| Compound | Method | Remark | Ideal work of separation [J/m²] |
|---|---|---|---|
| interface between RuAl (110) and TiC (110) | ML-r²SCAN+rVV10 | this method failed a lab check | 4.65 |
| interface between Li (110) and MgO (110) | ML-r²SCAN+rVV10 | this method failed a lab check | 1.83 |
| AgMg(110) on Bi2O3(010) (bismite structure) | ML-r²SCAN+rVV10 | this method failed a lab check | 0.90 |
| interface between Cd (0001) and YTaO₄ (1̄11) | ML-r²SCAN+rVV10 | this method failed a lab check | 0.45 |
| Mg(0001) on YSi(111) (CrB structure) | ML-r²SCAN+rVV10 | this method failed a lab check | 1.41 |
| interface between Ni (111) and corundum-type Ga₂O₃ (011̄2) | ML-r²SCAN+rVV10 | this method failed a lab check | 1.85 |
| interface between Tl (0001) and Ta₂O₅ (110) | ML-r²SCAN+rVV10 | this method failed a lab check | 0.62 |
| interface between NiAl (110) and V-terminated SrVO₃ (001) | ML-r²SCAN+rVV10 | this method failed a lab check | 1.62 |
| interface between Ta (110) and LiAlO₂ (100) | ML-r²SCAN+rVV10 | this method failed a lab check | 1.10 |
| Sr(001) on B-ended ScB2(0001) (aluminium diboride structure) | ML-r²SCAN+rVV10 | this method failed a lab check | 3.05 |
| interface between La (111) and Sr₂TiO₄ (001) | ML-r²SCAN+rVV10 | this method failed a lab check | 1.36 |
| interface between Fe (110) and ZnF₂ (100) | ML-r²SCAN+rVV10 | this method failed a lab check | 1.27 |
| interface between Pt₃Sn (111) and β-gallia-type Ga₂O₃ (100) | ML-r²SCAN+rVV10 | this method failed a lab check | 0.72 |
| interface between Os (0001) and TiO2-terminated SrTiO₃ (001) | ML-r²SCAN+rVV10 | this method failed a lab check | 1.76 |
| interface between TiN (001) and TiO2-terminated SrTiO₃ (001) | ML-r²SCAN+rVV10 | this method failed a lab check | 1.65 |
| interface between Pt (111) and ZrSi (210) | ML-r²SCAN+rVV10 | this method failed a lab check | 4.53 |
| interface between CuPd (110) and Mo-terminated Mo₃Si (001) | ML-r²SCAN+rVV10 | this method failed a lab check | 3.79 |
| interface between Ni (001) and Si-terminated W₅Si₃ (110) | ML-r²SCAN+rVV10 | this method failed a lab check | 4.25 |
| Os(0001) on BaO-ended BaZrO3(001) (cubic perovskite structure) | ML-r²SCAN+rVV10 | this method failed a lab check | 0.77 |
| interface between Na (110) and YB₂ (101̄1) | ML-r²SCAN+rVV10 | this method failed a lab check | 0.98 |
| interface between CoAl (110) and ScB₂ (101̄1) | ML-r²SCAN+rVV10 | this method failed a lab check | 3.31 |
| interface between TiN (001) and polar orthorhombic hafnia-type ZrO₂ (210) | ML-r²SCAN+rVV10 | this method failed a lab check | 1.21 |
| interface between Cr (110) and IrO₂ (110) | ML-r²SCAN+rVV10 | this method failed a lab check | 4.09 |
| interface between Cu (111) and Ti-terminated Ti₃AlC₂ (0001) | ML-r²SCAN+rVV10 | this method failed a lab check | 4.22 |